ML estimates for materials that may not exist:

Calculations on Zn(0001) on Al-ended Nb2AlC(0001) (211 MAX structure) with ML-r²SCAN+rVV10 (remark: this method failed a lab check) yield an ideal work of separation of 2.03 J/m².
With ML-r²SCAN+rVV10, we obtain for Cu (111) bonded to Li3PO4 (110) (remark: this method failed a lab check) an ideal work of separation of 0.50 J/m².
With ML-r²SCAN+rVV10, we obtain for Na (110) bonded to WSi2 (101) (remark: this method failed a lab check) an ideal work of separation of 1.53 J/m².
With ML-r²SCAN+rVV10, we obtain for Cd (0001) bonded to Nb2C (01−11) (remark: this method failed a lab check) an ideal work of separation of 2.10 J/m².